Predictions of a model fitted to DFT for real and hypothetical materials

ML-r2SCAN+rVV10 run on PuMn₂Te₄ in No. 12 finished: longitudinal speed of sound = 3.18 km/s
ML-r2SCAN run on Sr₃Ba₁₁ in No. 71 finished: longitudinal speed of sound = 2.25 km/s
ML-r2SCAN+U run on pyrochlore V₂Y₂O₇ finished: longitudinal speed of sound = 8.13 km/s
ML-r2SCAN+U run on CaMnBi4O8 in R-3m finished: longitudinal speed of sound = 3.45 km/s
ML-r2SCAN run on Y8GeSe3S3 in R-3m finished: longitudinal speed of sound = 5.26 km/s
ML-r2SCAN+rVV10 run on Cs₂Se₅ in No. 63 finished: longitudinal speed of sound = 2.42 km/s
ML-r2SCAN run on BiRbO₂ in No. 15 finished: longitudinal speed of sound = 2.84 km/s
ML-r2SCAN+rVV10 run on Ca₂P in No. 139 finished: longitudinal speed of sound = 6.29 km/s